Surrogate-model predictions

formula, method, remark, work of interfacial separation [J m⁻²]
film of IrGe4(10-11) (P3_121) on HfPdSn(100) (F-43m), estimated r2SCAN+rVV10, this method failed a lab check: work of separation, 2.1